crystal, functional, electron barrier height [eV]
Au(001) deposited on B2O3(01−11) (trigonal boria structure), ML-r²SCAN+rVV10 with HSE06 band edges, 3.7